## Y10Ir4O3 (I4/mmm, no. 139)
ML-r²SCAN+rVV10 results
predicted energy gap: 0.00 eV